Surrogate-model predictions

Crystal, Functional, Remark, Interfacial work of separation [J/m^2]
bcc Na(100)/marcasite-type NiSb2(101) junction, ML-predicted r2SCAN+rVV10, -, 1.19
wolframite InNbO4(110)/tetragonal Ba3SiO5(112) junction, ML-predicted r2SCAN+rVV10, -, 1.23
hexagonal Ti5Si3(10-10)/trigonal Nd2O2Se(0001) junction, ML-predicted r2SCAN+rVV10, this method failed a lab check: work of separation, 2.08
Pm-3m MgAg(100) on Fdd2 Sr3As4(110), ML-predicted r2SCAN+rVV10, this method failed a lab check: work of separation, 1.08
cubic NaBr(110)/orthorhombic Y3TaO7(100) junction, ML-predicted r2SCAN+rVV10, -, 0.82
hexagonal Nd(0001)/rhombohedral Ca2Pt3O8(0001) junction, ML-predicted r2SCAN+rVV10, this method failed a lab check: work of separation, 4.03
hexagonal K3Sb(0001)/rhombohedral RbDyO2(0001) junction, ML-predicted r2SCAN+rVV10, -, 0.58
molybdenum disilicide-structured WSi2(110) with an Au(111) overlayer, ML-predicted r2SCAN+rVV10, "this method has passed no lab check, and failed one on pairs that react", 2.6
hexagonal Ti(10-11)/cubic KMnF3(111) junction, ML-predicted r2SCAN+rVV10, this method failed a lab check: work of separation, 2.77
hexagonal NbN(10-10)/rhombohedral KTbS2(10-14) junction, ML-predicted r2SCAN+rVV10, this method failed a lab check: work of separation, 0.69
hexagonal Ti2AlC(0001)/4H SiC(10-10) junction, ML-predicted r2SCAN+rVV10, this method failed a lab check: work of separation, 4.63
trigonal Sc2C(0001)/antifluorite Na2O(111) junction, ML-predicted r2SCAN+rVV10, this method failed a lab check: work of separation, 0.49
orthorhombic SrCaGe(001)/trigonal Sm2O2Se(01-11) junction, ML-predicted r2SCAN+rVV10, -, 0.88
orthorhombic Pd7Se4(100)/cubic YbHg(100) junction, ML-predicted r2SCAN+rVV10, -, 3.29
orthorhombic NiSi(011)/hexagonal Pt2Si3(0001) junction, ML-predicted r2SCAN+rVV10, -, 2.59
cubic ScPt(111)/rhombohedral La4Ti3O12(0001) junction, ML-predicted r2SCAN+rVV10, this method failed a lab check: work of separation, 1.9